compound & symmetry & theory & RI \\
\hline
Ni$_7$WO$_{11}$ & Imma & ML-r²SCAN & 2.69 \\
KCuGaF$_6$ & Pnma & ML-HSE & 1.446 \\
KTaP2S7 & C2 & ML-r²SCAN and HSE06 & 2.19 \\
CaCuAs$_2$O$_7$ & P2$_1$/c & ML-r²SCAN and HSE06 & 1.77 \\
Li$_7$Cl$_8$ & C2/m & ML-r²SCAN, of the electrons alone, at long wavelengths & 1.72 \\
Ba2Ni2O5 & Pna21 & ML-r²SCAN & 2.30 \\
BaY4Ti4O15 & P-3 & ML-r²SCAN, of the electrons alone, at long wavelengths & 2.23 \\
Sr$_3$Bi$_2$Te$_2$S$_4$ & R$\bar{3}$m & ML-r²SCAN and r²SCAN+rVV10 & 2.88 \\
C16H20N2 & P21/c & ML-r²SCAN, of the electrons alone, at long wavelengths & 1.70 \\
Mg$_3$ZnS$_4$ & P$\bar{4}$3m & ML-HSE & 2.01 \\
Y$_2$Hf$_2$S$_7$ & Fd$\bar{3}$m & ML-HSE & 2.64 \\
H$_{10}$C$_9$O$_3$ & P$\bar{3}$m1 & ML-r²SCAN & 1.69 \\
Ca3LaZnRuO8 & Amm2 & ML-HSE & 2.14 \\
Ca2YVO6 & P21/c & ML-r²SCANh, of the electrons alone, at long wavelengths & 2.23 \\
Ba$_6$IrO$_8$ & Fm$\bar{3}$m & ML-HSE & 1.97 \\
GdAl6B9O24 & C2 & ML-HSE & 1.70 \\
BiNi$_2$FeO$_6$ & R3 & ML-HSE & 2.40 \\
YP & F-43m & ML-HSE & 2.53 \\
EuGa2Cl8 & P2/c & ML-r²SCAN+rVV10 and HSE06 & 1.67 \\
MgFeZr4O10 & Amm2 & ML-HSE & 2.06 \\
Na2Si3O7 & P-421m & ML-r²SCAN, of the electrons alone, at long wavelengths & 1.532 \\
Ca$_2$NiMoO$_6$ & P2$_1$/c & ML-HSE06, on the structure from r²SCAN+U, of the electrons alone, at long wavelengths & 2.20 \\
MgCd$_2$Se$_3$ & Cmc2$_1$ & ML-HSE06, of the electrons alone, at long wavelengths & 2.29 \\
Ba$_4$Mg(CN$_2$)$_4$F$_2$ & P2$_1$/c & ML-r²SCAN & 1.84 \\
Sr2Cu2ThSe5 & P1 & ML-r²SCAN and r²SCAN+rVV10 & 2.69 \\
CaAg$_2$F$_8$ & C222 & ML-HSE & 1.599 \\
Sr$_{21}$Be$_3$As$_{12}$N$_4$ & Pmna & ML-r²SCAN & 2.70 \\
Zr$_3$Mn$_5$Si$_2$Sb$_6$O$_{30}$ & P1 & ML-HSE & 1.97 \\
Ba$_2$WS$_5$ & I4mm & ML-r²SCAN, of the electrons alone, at long wavelengths & 2.57 \\
K$_4$La$_2$ScClO$_{10}$ & P2$_1$/c & ML-r²SCAN & 1.82 \\
KPt2Te3 & R-3m & ML-HSE & 3.35 \\
Ba$_4$La$_6$O$_{13}$ & Iba2 & ML-r²SCAN, of the electrons alone, at long wavelengths & 1.99 \\